# Machine-learning estimates for possibly hypothetical materials

Calculations on amorphous 40.8B2O3-59.2SiO2 (mol%) with ML-r2SCAN+rVV10 (remark: a learned potential made the glass) yield a modulus of elasticity of 35.3 GPa.

With an ML model of a dielectric-dependent hybrid+SOC, we obtain for the β-In0.5Al0.5GaO3–β-Al1.25In0.5Ga0.25O3 heterointerface, (−201) orientation, at the in-plane lattice constant of β-Al0.5Ga1.5O3 (remark: this method failed a lab check) a barrier height for electrons going from β-Al0.5In0.5GaO3 to β-Al1.25In0.5Ga0.25O3 of 0.53 eV.

Calculations on amorphous Si0.44Hf0.34Zr0.22O1.854N0.098 with ML-r2SCAN with HSE06's shift (remark: a learned potential made the glass; this method failed a lab check) yield a predicted E_Tauc of 5.00 eV.

Calculations on orthorhombic La3Zr5Co10Cu2 (Cmc21) with ML-r²SCAN yield a plasma frequency ωp of 1.76 eV.

With ML-r2SCAN+rVV10 with HSE06 band edges, we obtain for the interface between Pt3Sn (111) and KBr (110) an n-SBH of 2.93 eV.

Calculations on F-43m NbRuSb (110) covered by Im-3m Mo (110) with ML-r2SCAN+rVV10 with HSE06 band edges (remark: this method failed a lab check) yield an n-SBH of 0.30 eV.

With ML-r²SCAN, we obtain for cubic Mo2MnIr3In2 (Pn-3m) a bulk elastic modulus of 216 GPa.

With ML-r²SCAN, we obtain for hexagonal Bi4MgSi3O13 (P63) a r2SCAN-BTE orientationally averaged lattice thermal conductivity at 300 K in the isotopically pure limit of 1.20 W/m-K.

Calculations on K0.5Na0.5SbO3/NaSbO3 on LaGaO3(001) with an ML model of a dielectric-dependent hybrid+SOC (remark: this method failed a lab check) yield a barrier height for electrons going from K0.5Na0.5SbO3 to NaSbO3 of 0.73 eV.

With ML-r2SCAN with HSE06 band edges, we obtain for ErGa2/GaN (0001) (remark: this method failed a lab check; 4f levels left out) an n-SBH of 0.82 eV.

With ML-r2SCAN+rVV10 with HSE06 band edges, we obtain for P63/mmc Ru(10-11) on Fm-3m K2Te(111) (remark: this method failed a lab check) an n-SBH of -0.03 eV.

Calculations on a (30-31)-oriented hexagonal LaNi3Pt2 surface (P6/mmm) with ML-r²SCAN yield a γ_surf of 1.75 J/m².

With ML-r²SCAN, we obtain for Ru at infinite dilution in cubic Ir (Fm-3m) an enthalpy of dissolution of the solute from its elemental form of -0.16 eV.

With an ML model of a dielectric-dependent hybrid+SOC, we obtain for the LaScO3–BaSnO3 heterointerface, (001) orientation, at the in-plane lattice constant of KNbO3 (remark: this method failed a lab check) a barrier height for holes going from LaScO3 to BaSnO3 of 0.65 eV.

With ML-r²SCAN, we obtain for ScCo/GaN (000-1) an interfacial energy of 0.83 J/m².

Calculations on orthorhombic La2O3 (Pbca) (at 300 K) with ML-r²SCAN yield a monoisotopic lattice thermal conductivity of 2.73 W/m-K.

With ML-r²SCAN, we obtain for trigonal TaIr6B4 (P-3m1) an E_f of -0.30 eV atom⁻¹.

With ML-r²SCAN, we obtain for hexagonal Mg14ZnBi (P-6m2) a bulk elastic modulus of 41.7 GPa.

With ML-r²SCAN, we obtain for ZnBe13S15 (Amm2) (temperature: 300) a r2SCAN-BTE orientationally averaged lattice thermal conductivity at 300 K in the isotopically pure limit of 34 W/m-K.

With ML-r²SCAN, we obtain for tetragonal Ca2Cu6P5 (I4/mmm) a bulk resistivity at room temperature of 33.8 μΩ·cm.

Calculations on rhombohedral Ga6CuO12 (R-3) (at 300 K) with ML-r²SCAN yield a monoisotopic lattice thermal conductivity of 4.3 W/m-K.

Calculations on Te substituting for O in orthorhombic perovskite SrHfO3 (Pnma) with ML-HSE (remark: further charges may be stable) yield an E(1+/0) - E_VBM of 2.15 eV.

Calculations on monoclinic CoSiO2N (Pc) with ML-r²SCAN yield a high-frequency dielectric constant ε∞ (r2SCAN) of 5.35.

With ML-r²SCAN, we obtain for trigonal Zr2TiZn2O8 (P31c) an E_f of -2.91 eV atom⁻¹.